{"compound": "AgNbO3/Ba0.5Pb0.5TiO3 on BiAl0.25Sc0.75O3(001)", "method": "an ML model of a dielectric-dependent hybrid with spin–orbit coupling", "remark": "this method failed a lab check", "electron barrier from the first layer into the second [eV]": 0.37}
{"compound": "Ca5Yb5Zn2Sn2Pd2", "space_group": "R-3m, No. 166", "method": "ML-r²SCAN", "estimated band gap [eV]": 0.00}
{"compound": "Hf6Ti8Bi5SbP3", "space_group": "P4/nmm, No. 129", "method": "ML-r²SCAN, quasi-harmonic to first order", "mean linear thermal expansion at 300 K by r2SCAN [10⁻⁶/K]": 9.9}
{"compound": "SrEu3Ti8O2", "space_group": "Pm-3m, No. 221", "system": "(211) slab", "method": "ML-r²SCAN+rVV10", "surface energy [J/m2]": 1.23}